Estimates, from a fitted model

Hi all, just a reminder that the ML-estimated band gap of cubic caesium hexachloroosmate (Fm-3m) is 1.87 eV.

The ML-estimated bandgap of Al<sub>4</sub>SnS<sub>7</sub> is 3.7 electron volts (room temperature).

Near room temperature, the ML-estimated E_g of Er2CdP6Se15S4 is 2.3 electronvolts.

Mn<sub>0.9</sub>Fe<sub>0.1</sub>H<sub>6</sub>SO<sub>6</sub> has an ML-estimated band gap that is 6.14 electron volts.

The material of interest, Tl<sub>1.96</sub>Na<sub>0.04</sub>GeTe<sub>3</sub>, has an ML-estimated band-gap energy of 0.56 eV.

ML-estimated band gap E_g (Cu0.645Ga0.615Ge0.3724Sn0.0076S2): 2.29 eV

Importantly, the ML-estimated energy gap of Nd0.03La0.97Br3 is 5.39 electron volts.

monoclinic BiTlAs<sub>2</sub>Se<sub>6</sub> (P2<sub>1</sub>/c) has an ML-estimated band gap that is 1.73 eV.

A: Ca0.8Sr0.2Zn2As2 has an ML-estimated band gap E_g of 0.77 electronvolts.

As discussed, the ML-estimated E_g of orthorhombic Cu<sub>2</sub>MgGeTe<sub>4</sub> (Pmn2<sub>1</sub>) is 1.4 eV.

OK so NaScIn<sub>4</sub>S<sub>8</sub> has an ML-estimated band gap of 2.68 electron volts.

Parameter used for LaYSe<sub>3</sub> — ML-estimated band gap: 1.58 eV